Machine-learning estimates, not calculations

Calculations on a Ba–C defect pair (Ba_{Hf}–C_{O}) in ferroelectric orthorhombic hafnium oxide with ML-estimated HSE06 yield a pairing energy (positive means attraction) for neutral defects of 5.11 eV.